Please note that all values here are machine-learned estimates of the indicated method's results, not actual calculations or measurements. Some random noise has been added.

Going by surrogate r2SCAN, the relaxed separation energy per unit area for In(101) on rutile-type MgF2(110) with 1.3e15 atoms/cm² of S where the two meet (remark: not checked against measurements) should be 0.2 J/m2.
The surrogate r2SCAN value of the relaxed work of adhesion for a layer of Sb(0001) on a substrate of Mo-ended SrMoO3(001) (cubic perovskite structure) with N at an areal density of 8.8 nm^-2 sandwiched between them (remark: not checked against measurements) is 0.0 J/m².
In the case of the Pt(111)/B-ended aluminium diboride-type TiB2(0001) boundary decorated with 1.8 atoms/nm² of C (remark: not checked against measurements), the work of separation (relaxed separated slabs minus the joined interface, per unit area, with the impurity on its preferred side) from surrogate r2SCAN is 2.5 J/m².
The surrogate r2SCAN value of the work of separation (relaxed, with the impurity staying on whichever surface gives the lower energy) for the Sn(100)/V-ended SrVO3(001) (cubic perovskite structure) boundary decorated with N at a coverage of 1/4 ML (remark: not checked against measurements) is 0.5 J/m2.
In the case of Na2O(111) (antifluorite structure) coated with Ir(001), with 0.40 ML of C at the boundary (remark: not checked against measurements), the interfacial work of separation from surrogate r2SCAN is 0.3 J/m².
Checked the surrogate r2SCAN film-substrate work of separation (including relaxation, with the impurity remaining on the surface where it is more stable) for the Fe(110)-on-ZrO2(001) (baddeleyite structure) interface carrying Ti at a dose of 7.5e14 cm^-2 (remark: not checked against measurements) and got 1.5 J/m².
Turning to an overlayer of Sn(100) on fluorite-type CaF2(111) with S at 11.4 atoms per nm² at the buried interface (remark: this method failed a lab check: a work of adhesion's change between two substrates), the surrogate r2SCAN+rVV10 film-substrate work of separation (including relaxation, with the impurity remaining on the surface where it is more stable) amounts to 0.33 J/m².
In surrogate r2SCAN, the work of separation after relaxation associated with V(110)/V-ended V2AlC(0001) (211 MAX structure) with 1.2e15 Cl atoms per square centimetre between film and substrate (remark: not checked against measurements) is about 1.4 J/m².
Density functional theory with surrogate r2SCAN+rVV10 puts the interfacial work of separation for the K(110)/TiAl-ended Ti3AlC(001) (antiperovskite structure) junction incorporating Ti at a dose of 5.1e14 cm^-2 (remark: this method has passed no lab check, and failed one on pairs that react) at 0.70 J/m².
Note that the surrogate r2SCAN relaxed film-substrate work of separation for Pd(001) on Si3N4(0001) (β-silicon nitride structure) with a sheet density of 1.3e15 H atoms per cm² trapped beneath the film (remark: not checked against measurements) is 1.3 J/m².
The surrogate r2SCAN+rVV10 result for the relaxed interfacial work of separation of the W(110)/NbB(010) (CrB structure) junction incorporating 12.0 H atoms per square nanometre (remark: this method has passed no lab check, and failed one on pairs that react) is about 3.97 J/m2.
The surrogate r2SCAN value of the separation energy per unit area (after relaxation, impurity kept on the side that minimizes the energy) for the Pt(111)/SiO2(101) (α-cristobalite structure) interface after the addition of S at a dose of 1.1e15 cm^-2 (remark: not checked against measurements) is 0.1 J/m².
